Machine-learned estimates follow: all values approximate what the named method would give, and none is a calculation or measurement. Some random noise has been added.

Property: binding energy Eb for neutral defects (positive means attraction); system: the (Pt_Ge + O_i) complex in diamond-cubic germanium (Fd-3m); ML-estimated HSE value: about 0.4 eV.
For a pair made of a Ba dopant on a Ga site and a H dopant on a P site in zinc-blende GaP, the pair binding energy (neutral pair from neutral constituents, positive means attraction) at the ML-estimated HSE level of theory is 2.98 eV.
For the bulk-to-interface transfer energy (dopant energy at the best interface site minus that in the semiconductor) of Sn at a site normally held by Si at an interface site in the TaNi2/Si(111) stack (remark: an idealized interface), ML-estimated r²SCAN yields -0.9 eV.
ML-estimated r²SCAN predicts the best-site segregation energy (interface minus semiconductor interior) for Sn occupying one Ge site at the interface of Ge(001) with an overlayer of Sr (remark: an idealized interface) to be -1.3 eV.
For delafossite-structured PtCoO2(11-20) coated with Pd(001), with a sheet density of 6.9e14 Mn atoms per cm² at the boundary (remark: not checked against measurements), the ML-estimated r²SCAN impurity-modified work of separation is 2.7 J/m².
The relaxed separation energy per unit area obtained with ML-estimated r²SCAN+rVV10 for Na(110) bonded to Ru-terminated caesium chloride-structured RuSi(111) with F at an areal density of 12.3 nm^-2 in between (remark: this method has passed no lab check, and failed one on pairs that react) is 1.2 J/m².
With the ML-estimated r²SCAN functional, the work of separation (relaxed separated slabs minus the joined interface, per unit area, with the impurity on its preferred side) for CuZn(110) on rhombohedral MoB2-structured MoB2(01-12) with H impurities at 1.3e15 cm⁻² between them (remark: not checked against measurements) works out to about 0.96 J/m².
In this work, the work of separation for Cr(110) on niobium monoxide-structured NbO(110) with H at a coverage of 0.83 ML between them (remark: not checked against measurements) at the ML-estimated r²SCAN level is 2.6 J/m².
If you need the relaxed film-substrate work of separation for Ag(001) on ZrO2(101) (tetragonal zirconia type) with 0.40 ML of Al trapped beneath the film (remark: not checked against measurements), ML-estimated r²SCAN gives about 0.75 J/m².
ML-estimated HSE binding energy (positive if they attract) (between neutral defects) for an As–Pt defect pair (As(In)–Ptᵢ) in ZB indium phosphide: about 1.18 eV.
This section concerns interstitial S at the Hf3Si2 (U3Si2 type)/Si(111) interface (remark: an idealized interface), whose segregation energy (dopant energy at the best interface site minus that inside the semiconductor) in ML-estimated r²SCAN is -2.16 eV.
